Values estimated by a neural network for real and hypothetical materials (not simulated directly):

We ran ML-r²SCAN on amorphous Zr57Ti36Bi7 oxide (remark: a learned potential made the glass) and found that its dielectric constant κ (static) is 26.1.

When amorphous 87.8ZnO-10.2GeO2-2Al2O3 (mol%) is calculated with ML-r²SCAN (remark: a learned potential made the glass), the dielectric constant κ (static) is 11.7.

We ran ML-r²SCAN on amorphous La70Hf30 oxynitride with 30% N (remark: a learned potential made the glass) and found that its dielectric constant κ (static) is 25.7.

When amorphous 38MgO-33SnO2-17ZnO-12WO3 (mol%) is calculated with ML-r²SCAN (remark: a learned potential made the glass), the dielectric constant κ (static) is 13.8.

We ran ML-r²SCAN on amorphous 70MgO-30SiO2 (mol%) (remark: a learned potential made the glass) and found that its dielectric constant κ (static) is 8.4.

When amorphous 49.1Nb2O5-29.5Ga2O3-21.4ZnO (mol%) is calculated with ML-r²SCAN (remark: a learned potential made the glass), the dielectric constant κ (static) is 16.7.

We ran ML-r²SCAN on amorphous 87HfO2-6.8Lu2O3-6.2Al2O3 (mol%) (remark: a learned potential made the glass) and found that its dielectric constant κ (static) is 17.5.

We ran ML-r²SCAN on amorphous Ba20Sn19Ga9S52 (remark: a learned potential made the glass) and found that its dielectric constant κ (static) is 17.8.